Neural-network predictions for materials that may not exist (not calculations).

We ran ML-r2SCAN on the (110) face of tetragonal germanium ditelluride (GeTe2) (I-4) and found that its surface energy γ is 0.23 J m-2.

We ran ML-r2SCAN+rVV10 on the (3-2-12) face of rhombohedral LiRuO3 (R-3) and found that its surface energy γ is 1.02 J m-2.

We ran ML-r2SCAN+rVV10 on the (105) face of tetragonal La4Al2O (I4/mmm) and found that its surface energy γ is 0.99 J m-2.

We ran ML-r2SCAN+rVV10 on the (111) face of cubic Zr2CoIr (Fm-3m) and found that its surface energy γ is 2.29 J m-2.

When the (10-14) surface of Ga15Zr3Cu2 (R-3) is calculated with ML-r2SCAN, the surface energy γ is 0.92 J m-2.

We ran ML-r2SCAN on the (01-18) surface of Cd2SiO4 (R3m) and found that its surface energy γ is 0.74 J m-2.

We ran ML-r2SCAN on the (100) surface of Li4Ir7As6 (Im-3m) and found that its surface energy γ is 1.21 J m-2.

We ran ML-r2SCAN on the (010) surface of ZrMn6Fe6 (Immm) and found that its surface energy γ is 2.14 J m-2.

We ran ML-r2SCAN+rVV10 on the (30-31) face of hexagonal HCaGa2O4 (P-6m2) and found that its surface energy γ is 0.99 J m-2.

When the (001) face of monoclinic ordered CaSiAs1.5P0.5 (C2) is calculated with ML-r2SCAN, the surface energy γ is 0.65 J m-2.

We ran ML-r2SCAN+rVV10 on the (010) face of orthorhombic BaSrMgAs2 (Cmc21) and found that its surface energy γ is 0.84 J m-2.

When the (100) face of monoclinic Ti2CuSi2As2Au (Cm) is calculated with ML-r2SCAN+rVV10, the surface energy γ is 1.31 J m-2.

We ran ML-r2SCAN+rVV10 on the (301) face of tetragonal HgInAlSe4 (I-4) and found that its surface energy γ is 0.59 J m-2.

We ran ML-r2SCAN on the (110) face of tetragonal BeHgSi2As4 (I-4) and found that its surface energy γ is 0.69 J m-2.

When the (01-15) face of rhombohedral Sc3OAs (R-3) is calculated with ML-r2SCAN, the surface energy γ is 1.05 J m-2.

We ran ML-r2SCAN+U on the (110) face of cubic Ca3Mo2Si3O12 (Ia-3d) and found that its surface energy γ is 1.81 J m-2.